# Predictions of a model fitted to DFT

P4/mmm MnPt(101)/I-4 BAsO4(100) stack by ML-r2SCAN+rVV10 with HSE06 band edges (remark: this method failed a lab check) → n-type Schottky barrier 1.91 eV
FeSc2NpO8 [Cmmm], Fe_Np + Np_Fe antisite pair, charge: 0 by ML-r²SCAN → defect formation energy E_form of a closely spaced antisite pair 1.69 eV
Ta [Im-3m], dilute Cu solute by ML-r²SCAN → E_sol relative to the pure solute element 0.69 eV
N12Hf6O2Br4 [C2] by ML-HSE06 → estimated energy gap 2.37 eV